Rough figures, taken from calculations and perturbed at random

1. monoclinic HfO₂, defect pair of a Cu interstitial defect and Y on the Hf site: approximate HSE06 binding energy for (Y_Hf-Cuᵢ)²⁻ formed from Y_Hf¹⁻ + Cuᵢ¹⁻ (positive means attraction) -0.05 eV
2. 4H-CSi, defect pair of P on the C site and Cl on the C site: approximate HSE06 binding energy for EF at midgap (positive means attraction) -1.14 eV
3. baddeleyite (O₂Zr), defect pair of a F interstitial defect and Ti on the Zr site: approximate HSE06 (remark: the host may rearrange around Ti_Zr–F_i(0); Ti_Zr–F_i can rearrange into a lower defect; the host may rearrange around F_i(0); F_i can rearrange into a lower defect) binding energy for (Ti_Zr-Fᵢ)⁰ formed from Ti_Zr⁰ + Fᵢ⁰ (positive means attraction) 0.37 eV
4. HfO₄Zr (Pc), defect pair of Ti on the Hf site and Sc on the Hf site, long-range-ordered alloy: approximate HSE06 binding energy for (Sc_Hf-Ti_Hf)¹⁻ formed from Sc_Hf¹⁻ + Ti_Hf⁰ (positive means attraction) 0.1 eV